Nb₃Te/AlN(0001) Schottky junction / ML-r2SCAN with HSE06 band edges (remark: this method failed a lab check) / φBn 2.27 eV
AgBi2 [P31m] / ML-r2SCAN+D4 / estimated band gap 0.00 eV
SiC₄ [Pn3̄m], Au in an interstitial position / an ML model of the study of a defect (r2SCAN, against HSE06's band edges) (remark: further charges may be stable) / defect formation energy E_f (EF at midgap, most favorable chemical potentials) 2.80 eV
K₀.₅Ag₀.₅NbO₃/SrTiO₃ heterojunction, pseudomorphic on SrTiO₃(001) / an ML model of a dielectric-dependent hybrid + SOC (remark: this method failed a lab check) / VBO (K₀.₅Ag₀.₅NbO₃ relative to SrTiO₃) 0.26 eV
cuprite Cu₂O(110) deposited on rhombohedral RbErO₂(101̄4) / ML-r2SCAN+rVV10 with HSE06 band edges (remark: 4f levels left out) / VBO (Cu₂O relative to RbErO₂) 1.78 eV
a-Si₀.₇₁Ta₀.₂₉O₁.₀₇₃N₀.₇₁₅ / ML-HSE06 (remark: a learned potential made the glass) / estimated band gap Eg including band-tail states 3.23 eV
In2ZrF5 [C2/m] / ML-r2SCAN+U+rVV10 / effective mass of electrons 0.63 m0
P4/nmm NdOCl(001) on I-42d AgGaS2(101) / ML-r2SCAN+rVV10 with HSE06 band edges (remark: 4f levels left out) / VBO (NdOCl relative to AgGaS₂) -1.89 eV
a-(GeO₂)₀.₄₆₁(MgO)₀.₃₂₇(La₂O₃)₀.₁₂₇(Al₂O₃)₀.₀₈₅ / ML-r2SCAN (remark: a learned potential made the glass) / energy of formation per atom -2.81 eV/atom
ordered LiTh₂Se₁.₅S₁.₅ [P3̄m1] / ML-r2SCAN / K0 65 GPa
Nb₅Mg₃ [I4/mcm], (0 0 1) slab / ML-r2SCAN / surface formation energy 1.22 J m⁻²
Sc₂Ge₃C₃O₅F₂₀ [P1̄], F vacancy defect / ML-HSE06 (remark: further charges may be stable) / (0/-) charge transition level above the VBM 5.34 eV
Si₁₇C₁₈ [Cm], temp. 300 K / ML-r2SCAN / phonon thermal conductivity of the isotopically pure crystal 250 W/(m K)
Ca₂Pt₈As [Amm2], (0 1 0) slab / an ML model of the study of adsorption in HSE06+D4 (starting from r2SCAN's structures) / E_ads(F) from HSE06+D4 -1.27 eV
Rb₂HgCl₂F₂ [I4/mmm] / ML-r2SCAN+rVV10 / mh* 2.51 m0
BaGe₆N₈ [Imm2] / ML-r2SCANh / ε∞ 4.83
SrMgGaAl2 [P6/mmm] / ML-r2SCAN / plasma energy ħω_p 4.71 eV
Zr3SiO8 [I-42m], Mn on Si's site / ML-r2SCAN with HSE06 band edges (remark: further charges may be stable) / (+/0) charge transition level above the VBM 1.67 eV
amorphous Mg72Al16Ti12 oxide / ML-HSE06 (remark: a learned potential made the glass) / estimated band gap Eg including band-tail states 4.55 eV
a-(SiO₂)₀.₇₄(MgO)₀.₂₆ / ML-HSE06 (remark: a learned potential made the glass) / estimated band gap Eg including band-tail states 5.58 eV
rutile-type IrO₂(100) on top of rhombohedral KYS₂(101̄4) / ML-r2SCAN+rVV10 with HSE06 band edges (remark: this method failed a lab check) / φBn 1.83 eV
calcium pyroarsenate [Cc] / ML-r2SCANh / estimated band gap 5.34 eV
Ni₂BAsO₆ [Cmc2₁], (1 1 0) slab, from the bulk band edges / ML-HSE06 / ionisation energy 8.05 eV
a-SiO₂–Zr₃Hf interface / ML-r2SCAN (remark: a learned potential made the glass; this method failed a lab check) / effective work function 3.68 eV